* CuNi3O4 (I4/mcm): ML-r²SCAN+U ΔHf -1.1 eV atom⁻¹
* Al2GeMoO8 (I-4): ML-DFT (r2SCAN) ΔHf -2.4 eV atom⁻¹
* K2RbSiF7 (Cmmm): ML-DFT (r2SCAN) ΔHf -3.3 eV atom⁻¹
* ordered ZrInPSe4.5S1.5 (P1): ML-r²SCAN+rVV10 ΔHf -0.8 eV atom⁻¹